# Properties predicted by machine learning for real and hypothetical materials (not first-principles results)

Q: What does ML-DFT-r2SCAN give for tetragonal Sc5Ge2Sb in I4/mcm (remark: probably metallic, and in good metals electrons carry most of the heat)?
A: The minimal lattice thermal conductivity (k_min) is 0.86 W/m·K.

Task: estimate the ML-r²SCAN+U result for monoclinic CrF2 in P21/c.
Answer: minimal lattice thermal conductivity (k_min) 0.98 W/m·K

Q: What does ML-DFT-r2SCAN give for Nb5Ru4Tl in P4/mmm (remark: probably metallic, and in good metals electrons carry most of the heat)?
A: The minimal lattice thermal conductivity (k_min) is 0.816 W/m·K.

Q: What does ML-DFT-r2SCAN give for tetragonal YCuZnAl2 in I-4m2 (remark: probably metallic, and in good metals electrons carry most of the heat)?
A: The minimal lattice thermal conductivity (k_min) is 0.95 W/m·K.

Task: estimate the ML-DFT-r2SCAN result for orthorhombic YbSc9Mn3Pd7Rh in Pmmm (remark: probably metallic, and in good metals electrons carry most of the heat).
Answer: minimal lattice thermal conductivity (k_min) 0.783 W/m·K

Q: What does ML-DFT-r2SCAN give for cubic Pb2LaAl3O8 in Pn-3m?
A: The minimal lattice thermal conductivity (k_min) is 0.99 W/m·K.

Task: estimate the ML-DFT-r2SCAN result for Mg3Ag2Rh in P4/mmm (remark: probably metallic, and in good metals electrons carry most of the heat).
Answer: minimal lattice thermal conductivity (k_min) 0.807 W/m·K

Task: estimate the ML-r²SCAN+rVV10 result for Ba2Ca2Bi13 in P3m1 (remark: probably metallic, and in good metals electrons carry most of the heat).
Answer: minimal lattice thermal conductivity (k_min) 0.253 W/m·K

Q: What does ML-DFT-r2SCAN give for monoclinic Ba2PtCu in P21/m (remark: probably metallic, and in good metals electrons carry most of the heat)?
A: The minimal lattice thermal conductivity (k_min) is 0.305 W/m·K.

Task: estimate the ML-DFT-r2SCAN result for Th2Sc3Al4V12Sn18 in P-62m (remark: probably metallic, and in good metals electrons carry most of the heat).
Answer: minimal lattice thermal conductivity (k_min) 0.84 W/m·K

Q: What does ML-DFT-r2SCAN give for monoclinic RaMoO4 in P21/m?
A: The minimal lattice thermal conductivity (k_min) is 0.512 W/m·K.

Q: What does ML-r²SCAN+rVV10 give for monoclinic Ca3BiAs7O17 in Pc?
A: The minimal lattice thermal conductivity (k_min) is 0.814 W/m·K.

Q: What does ML-DFT-r2SCAN give for orthorhombic Ga10Cu3Ag2Ir5 in Pmmm (remark: probably metallic, and in good metals electrons carry most of the heat)?
A: The minimal lattice thermal conductivity (k_min) is 0.813 W/m·K.

Task: estimate the ML-DFT-r2SCAN result for hexagonal Al3BC3 in P63/mmc.
Answer: minimal lattice thermal conductivity (k_min) 2.12 W/m·K

Q: What does ML-DFT-r2SCAN give for cubic YPtLa4 in F-43m (remark: probably metallic, and in good metals electrons carry most of the heat)?
A: The minimal lattice thermal conductivity (k_min) is 0.319 W/m·K.

Task: estimate the ML-DFT-r2SCAN result for NaLa3V4O12 in P3m1.
Answer: minimal lattice thermal conductivity (k_min) 1.60 W/m·K

Task: estimate the ML-DFT-r2SCAN result for LaCrCuC2 in I-4m2 (remark: probably metallic, and in good metals electrons carry most of the heat).
Answer: minimal lattice thermal conductivity (k_min) 1.21 W/m·K

Task: estimate the ML-DFT-r2SCAN result for orthorhombic YMn3Al7 in Fdd2 (remark: probably metallic, and in good metals electrons carry most of the heat).
Answer: minimal lattice thermal conductivity (k_min) 1.30 W/m·K

Task: estimate the ML-DFT-r2SCAN result for rhombohedral Ti2Ni2SnSr in R3m (remark: probably metallic, and in good metals electrons carry most of the heat).
Answer: minimal lattice thermal conductivity (k_min) 0.779 W/m·K

Task: estimate the ML-r²SCAN+rVV10 result for MnIn4Bi2 in Cmmm (remark: probably metallic, and in good metals electrons carry most of the heat).
Answer: minimal lattice thermal conductivity (k_min) 0.312 W/m·K

Task: estimate the ML-DFT-r2SCAN result for triclinic Lu6Hf2Al2Pd2CN in P1 (remark: probably metallic, and in good metals electrons carry most of the heat).
Answer: minimal lattice thermal conductivity (k_min) 0.685 W/m·K

Q: What does ML-DFT-r2SCAN give for monoclinic CuCoAuSe3 in P21/c (remark: probably metallic, and in good metals electrons carry most of the heat)?
A: The minimal lattice thermal conductivity (k_min) is 0.540 W/m·K.

Task: estimate the ML-DFT-r2SCAN result for monoclinic NaBi5Nb4O18 in Cm.
Answer: minimal lattice thermal conductivity (k_min) 0.90 W/m·K

Q: What does ML-DFT-r2SCAN give for tetragonal GePd4 in I4/m (remark: probably metallic, and in good metals electrons carry most of the heat)?
A: The minimal lattice thermal conductivity (k_min) is 0.727 W/m·K.